These calculated values have been blurred a little, so none is exact

o-HfO2 in Pca21, Zr on Hf's site next to a vacancy of Hf; approximate HSE06 (remark: Zr_Hf–v_Hf(0) has rearranged away from the named sites; the host may rearrange around Zr_Hf–v_Hf(0); Zr_Hf–v_Hf can rearrange into a lower defect; v_Hf(0) can rearrange into a lower defect; the host may rearrange around v_Hf(0); v_Hf can rearrange into a lower defect); E_B (neutral): -0.21 eV
silicon, Ag on Si's site; approximate HSE06; transition level below conduction band (+1/0): 0.81 eV
α-Al2O3, carbon on the oxygen site; approximate HSE06; +3/+2 charge-state transition energy above the VBM: 2.62 eV
low quartz (SiO2), Mg on Si's site next to P on Si's site; approximate HSE06 (remark: the host may rearrange around Mg_Si–P_Si(+1)); transition level above valence band (+1/0): 0.91 eV
monoclinic ZrO2, C_O substitutional defect next to Ge at a site normally held by Zr; approximate HSE06; transition level for +2/-2 relative to the VBM: 3.76 eV
SiC, interstitial Li, q = +1, 3C; approximate r2SCAN; migration enthalpy (in all three dimensions): 1.77 eV
GaAs in F-43m, interstitial Ru, q = 0, zinc-blende, unpaired electrons: 2; approximate r2SCAN (remark: The search reached its limit of time before it had tried every likely hop, so a lower path is likelier than usual); energy barrier for diffusion (excluding formation) (in all three dimensions): 0.62 eV